Approximate values from a learned model for real and hypothetical materials (not calculations)

* C11H11N3O6S in Cc: ML-r2SCAN + SOC bandgap (r2SCAN, SOC included) 2.17 eV
* tetragonal Sn<sub>2</sub>BeNa<sub>4</sub>F<sub>14</sub> in P4/mmm: ML-r2SCAN + SOC bandgap (r2SCAN, SOC included) 5.92 eV